Machine-learning estimates, not calculations

ML-predicted HSE run on monoclinic HfO2 in P21/c, C on Hf's site next to Re on Hf's site finished: Eb (energy cost of separating the pair) for (C(Hf)-Re(Hf))⁴⁻ from C(Hf)²⁻ + Re(Hf)²⁻ = 0.82 eV